Machine-learning estimates, not calculations

According to estimated HSE, Al on B's site next to P on B's site in h-BN in P63/mmc has a binding energy (positive if they attract) (Fermi level at the valence band's top) of 0.33 eV.
At the ML-HSE level, the complex formed by Be at an interstitial site and substitutional Ti on the Hf site in monoclinic hafnium(IV) oxide shows a binding energy (positive if they attract) (Ti_Hf(-2) + Be_i(0) → Ti_Hf–Be_i(-2)) of 0.4 eV.
According to estimated HSE, the complex formed by substitutional Sc on the Ti site and substitutional Ge on the Ti site in tetragonal strontium titanium trioxide in I4/mcm, no. 140 has a binding energy (positive if they attract) (between neutral defects) of -0.14 eV.
At the ML-HSE level, the complex formed by Li at an interstitial site and C at an interstitial site in gallium monoarsenide shows a binding energy (positive if they attract) (between neutral defects) of 1.09 eV.
At the ML-estimated HSE level, the complex formed by C at an interstitial site and substitutional Ge on the Al site in α-aluminum(III) oxide shows a binding energy (positive if they attract) (Ge_Al(+1) + C_i(+4) → Ge_Al–C_i(+5)) of -2.19 eV.
According to ML-HSE, the complex formed by substitutional Se and substitutional N in cubic diamond (carbon) has a binding energy (positive if they attract) (between neutral defects) of 2.29 eV.
At the ML-HSE level, the complex formed by Li at an interstitial site and substitutional Al on the Si site in zircon (ZrSiO4) shows a binding energy (positive if they attract) (Al_Si(-1) + Li_i(-1) → Al_Si–Li_i(-2)) of -0.12 eV.
According to surrogate HSE, the complex formed by substitutional P on the Si site and substitutional Al on the Si site in zinc-blende Si0.5Ge0.5 (an ordered alloy) has a binding energy (positive if they attract) (Al_Si(-1) + P_Si(+1) → Al_Si–P_Si(0)) of 0.31 eV.
At the ML-HSE level, the complex formed by an In vacancy and substitutional Ca on the Zn site in indium gallium zinc oxide in P2/m, no. 10 (an ordered alloy) shows a binding energy (positive if they attract) (Ca_Zn(0) + v_In(-3) → Ca_Zn–v_In(-3)) of 0.17 eV.
At the surrogate HSE level, the complex formed by substitutional Mo on the Al site and substitutional Ga on the Al site in aluminium nitride shows a binding energy (positive if they attract) (Ga_Al(0) + Mo_Al(-2) → Ga_Al–Mo_Al(-2)) of 0.02 eV.
According to estimated HSE, Ga on Y's site next to interstitial F in cubic Y2O3 in Ia-3 has a binding energy (positive if they attract) (Ga_Y(-2) + F_i(-1) → Ga_Y–F_i(-3)) of -0.22 eV.
At the ML-predicted HSE level, the complex formed by substitutional F on the O site and substitutional Be on the Hf site in ordered Hf0.5Zr0.5O2 in Pc, no. 7 (an ordered alloy) shows a binding energy (positive if they attract) (Fermi level at mid-gap) of 1.02 eV.
According to ML-HSE, the complex formed by N at an interstitial site and substitutional Ga in germanium has a binding energy (positive if they attract) (Ga_Ge(-1) + N_i(0) → Ga_Ge–N_i(-1)) of 0.32 eV.
At the estimated HSE level, the complex formed by F at an interstitial site and substitutional S on the N site in gallium mononitride shows a binding energy (positive if they attract) (S_N(+1) + F_i(+1) → S_N–F_i(+2)) of -0.28 eV.
According to estimated HSE, the complex formed by substitutional N on the O site and substitutional La on the Ga site in β-gallium sesquioxide in C2/m, no. 12 has a binding energy (positive if they attract) (La_Ga(0) + N_O(+4) → La_Ga–N_O(+4)) of -0.32 eV.
At the ML-predicted HSE level, the complex formed by substitutional O on the Si site and substitutional B on the Si site in 4H-carborundum in P63mc, no. 186 shows a binding energy (positive if they attract) (B_Si(-1) + O_Si(0) → B_Si–O_Si(-1)) of 0.41 eV.
According to ML-HSE, the complex formed by substitutional W on the In site and substitutional W on the In site in c-diindium trioxide has a binding energy (positive if they attract) (W_In(+3) + W_In(+3) → W_In–W_In(+6)) of -2.49 eV.
According to surrogate HSE, Ba on Si's site next to interstitial vanadium (V, which isn't a vacancy) in Si2N2O in Cmc21 has a binding energy (positive if they attract) (Ba_Si(-2) + vanadium_i(-1) → Ba_Si–vanadium_i(-3)) of -0.4 eV.
According to ML-HSE, the complex formed by substitutional Se on the O site and substitutional Ca on the Si site in alpha-quartz silicon(IV) oxide has a binding energy (positive if they attract) (Fermi level at mid-gap) of 1.52 eV.
At the ML-predicted HSE level, the complex formed by Mn at an interstitial site and Cl at an interstitial site in cadmium(II) telluride shows a binding energy (positive if they attract) (Cl_i(-1) + Mn_i(+1) → Cl_i–Mn_i(0)) of 0.66 eV.
According to surrogate HSE, Cl on O's site next to interstitial Ni in anatase TiO2 in I41/amd has a binding energy (positive if they attract) (between neutral defects) of 0.1 eV.
According to ML-estimated HSE, the complex formed by substitutional N on the P site and substitutional Cl on the P site in indium monophosphide has a binding energy (positive if they attract) (Cl_P(0) + N_P(0) → Cl_P–N_P(0)) of 0.27 eV.
According to surrogate HSE, the complex formed by substitutional Ti on the Sn site and substitutional In on the Sn site in α-tin(II) oxide in P4/nmm, no. 129 has a binding energy (positive if they attract) (In_Sn(-1) + Ti_Sn(0) + h⁺ → In_Sn–Ti_Sn(0)) of 0.07 eV.
At the surrogate HSE level, the complex formed by H at an interstitial site and substitutional Sc on the Mo site in 2H-moly disulfide in P63/mmc, no. 194 shows a binding energy (positive if they attract) (Sc_Mo(-1) + H_i(+1) → Sc_Mo–H_i(0)) of 0.82 eV.